These calculated values have been blurred a little, so none is exact

A pair made of hafnium-site zirconium and hafnium-site scandium (Zr_Hf–Sc_Hf) in o-HfO2 (space group Pca2_1) was studied in approximate HSE06, where its association energy (Fermi level in the middle of the gap, energy cost of separating the pair) equals 0.05 eV.